Rough figures, taken from calculations and perturbed at random.

Method: approximate DFT (r2SCAN); property: segregation energy (from the interior of Si); structure: the Si0.5Ge0.5/Si(110) heterojunction with In on an interfacial Ge or Si site (1.19 x 10^14 cm^-2) (remark: the alloy is an ordered stand-in); value: -0.2 eV.
We report the approximate DFT (r2SCAN) segregation energy (from the interior of In0.5Ga0.5P) for Cu as an interstitial at the interface of In0.5Al0.5P on In0.5Ga0.5P(001) (1.55×10¹⁴ per cm²) as -0.06 eV.
For Pb in place of Ge or Si at the interface of Si on Si0.75Ge0.25(001) (1.66×10¹⁴ per cm²) (remark: the alloy is an ordered stand-in), we find the approximate hybrid DFT (HSE06) segregation energy (from the interior of Si) to be 0.0 eV.
For reference, the approximate DFT (r2SCAN) segregation energy (from the interior of Si) for the Si0.5Ge0.5/Si(111) heterojunction with Mg on an interfacial Ge or Si site (1.95 x 10^14 cm^-2) (remark: the alloy is an ordered stand-in) is about -0.44 eV.
